# ML estimates for possibly hypothetical materials

Crystal	Space group	Functional	Result
Rb7NaIr2O8	Imma	ML-r²SCAN+rVV10	G-modulus 16.5 GPa
(20$\bar{3}$)-oriented CsF surface	C2/c	ML-r²SCAN+rVV10	γ$_{surf}$ 0.31 J/m^2